## Y6Lu3Sc8Te11 (space group F-43m), (110) surface
ML-r2SCAN+rVV10 results
workfunction: 3.24 eV

## Bi₂Si₂O₇ (space group C2/m), tin dopant on a bismuth site, in the growth that favours it most
ML-r2SCAN with HSE06 band edges results
remark: further charges may be stable
formation energy with the Fermi level at midgap: 0.53 eV

## amorphous germanium-arsenic-selenium (13 at.% Ge, 36 at.% As and 51 at.% Se)
an ML model of a learned potential results
mass density: 4.21 g/cc

## Sn₂AuIrLa (space group P2₁/m)
ML-PBEsol results
ρ(300 K): 31.0 μΩ-cm

## Bi₆NiCu₂TiSc₂ (space group R-3m)
ML-r2SCAN results
remark: without LO-TO splitting
highest-frequency Γ mode without LO–TO splitting: 230 cm⁻¹

## RhCu₂VAlCa₂O₉ (space group I4/m)
ML-r2SCAN+U results
remark: without LO-TO splitting
highest-frequency Γ mode without LO–TO splitting: 766 cm⁻¹

## In₃ScNa₄S₈ (space group R-3m)
ML-r2SCAN+rVV10 results
r2SCAN-BTE orientationally averaged lattice thermal conductivity at 300 K in the isotopically pure limit: 2.65 W/(m·K)

## amorphous silicon-arsenic-antimony (81 at.% Si, 12 at.% As and 7 at.% Sb)
ML-r2SCAN with HSE06's shift results
remark: a learned potential made the glass; this method failed a lab check
estimated Tauc-plot optical bandgap: 1.19 eV

## Fr2CsScBr6 (space group P-42m)
ML-r2SCAN+rVV10 results
effective mass of holes: 3.23 m₀

## P63/mmc Mg(10-10) on P21/c LaTaO4(100), fit 2
ML-r2SCAN+rVV10 with HSE06 band edges results
remark: this method failed a lab check
barrier height ΦBn: 0.25 eV

## Ba₂B₄Se₁₃ (space group P2₁/c), calcium dopant on a selenium site
ML-HSE06 results
remark: further charges may be stable
(0/-1) CTL above the VBM: 1.42 eV

## Pt₃Sn (111)/1L h-BN
ML-r2SCAN+rVV10 with HSE06 band edges results
remark: this method failed a lab check
barrier height ΦBn: 3.64 eV

## AuCu/AlGaN₂ (000-1) contact
ML-r2SCAN with HSE06 band edges results
remark: this method failed a lab check
barrier height ΦBn: 3.12 eV

## Zn₃CuO₃ (space group Pm), neutral copper vacancy, Cu-rich
ML-r2SCAN+rVV10 results
defect formation enthalpy ΔHf: 0.35 eV

## Ti₃Rh₅/boron arsenide (110) contact
ML-r2SCAN with HSE06 band edges results
remark: this method failed a lab check
barrier height ΦBn: 1.44 eV

## amorphous Si72Ca20Mo8 oxide
ML-r2SCAN+rVV10 results
remark: a learned potential made the glass
E-modulus: 62 GPa

## CoAg₂Cl₅ (space group Pbam)
ML-r2SCAN+U+rVV10 results
formation energy from the elements: -0.70 eV atom⁻¹

## SbO₅As (space group P4₁2₁2), (101) face, from the bulk band edges
ML-r2SCAN results
E_vac − E_VBM: 8.75 eV

## Sc₄CuSi₂Ag₂S₆ (space group I4mm)
ML-r2SCAN results
estimated band gap Eg: 0.00 eV

## Al₂Zn₂BaN₄ (space group P4/m), (121) face, from the bulk band edges
ML-r2SCAN results
E_vac − E_VBM: 3.79 eV

## VPO4·2H2O (space group P21/c)
ML-r2SCAN+U results
effective mass of holes: 8.9 m₀

## AlSc₃O₆ (space group Cmc2₁), oxygen vacancy diffusion, ion charge: -2, path: the easiest
ML-r2SCAN on a learned potential's paths results
activation energy for migration: 0.72 eV

## LiI (space group I4/mmm), (100) face, from the bulk band edges
ML-r2SCAN+rVV10 results
E_vac − E_VBM: 6.37 eV

## BaBr₆O₁₆ (space group Amm2), neutral barium vacancy, Ba-rich
ML-r2SCAN results
defect formation enthalpy ΔHf: 11.05 eV

## Rb₂P₂O₃S (space group P-1)
ML-r2SCAN+rVV10 results
electron effective mass: 2.15 m₀

## AlMnYSi₂ (space group P-3m1)
ML-r2SCAN results
estimated band gap Eg: 0.00 eV

## a-Ho₀.₉Si₀.₁O₁.₅₅/SiGe₃ interface
ML-r2SCAN with hybrid band edges results
remark: a learned potential made the glass; this method failed a lab check; 4f levels left out
electron injection barrier: 2.43 eV

## MoCuAg₂O₄ (space group I-42m), (101) face
ML-r2SCAN results
workfunction: 4.81 eV

## amorphous silicon-antimony-selenium (9 at.% Si, 17 at.% Sb and 74 at.% Se)
ML-r2SCAN+rVV10 results
remark: a learned potential made the glass
mass density: 4.44 g/cc

## AlZn₂PSe₂ (space group P-6)
ML-r2SCAN results
r2SCAN high-frequency relative permittivity: 6.60

## PbS₃O₁₀ (space group Pbcn), oxygen vacancy
ML-DD-RSH-CAM results
remark: further charges may be stable
(0/-1) CTL above the VBM: 5.97 eV

## Zn(0001) on In2O3(11−20) (corundum structure)
ML-r2SCAN+rVV10 with HSE06 band edges results
barrier height ΦBn: -0.59 eV